- (111̄) monoclinic Cu₃ZnSi₂ surface in #12: ML-r2SCAN E_ads(H) from r2SCAN -0.22 eV
- cubic SnSr₆O₈ in #225: ML-r2SCAN average lattice thermal conductivity κL at 300 K without isotope scattering (Boltzmann transport equation, r2SCAN) 5.2 W m-1 K-1
- monoclinic Sn(BrO₃)₂·H₂O in #15: ML-HSE06 ε∞ 2.94
- tetragonal Ni₄NbMn₄P₄ in #87: ML-r2SCAN predicted band gap 0.00 eV
- HfTiCr5Si3 in P21/m: ML-r2SCAN bulk modulus 130 GPa
- Cr(110) on MgSiN2(010) (β-NaFeO2 structure): ML-r2SCAN+rVV10 with HSE06 band edges ΦBn 2.54 eV
- K2Th2Se5 in Cmcm, (001) surface, from the bulk band edges: ML-r2SCAN+rVV10 ionisation energy 4.86 eV
- a-SiTaLaOx (Si:Ta:La = 47:41:12): ML-HSE06 (remark: a learned potential made the glass) predicted energy gap including band tails 5.13 eV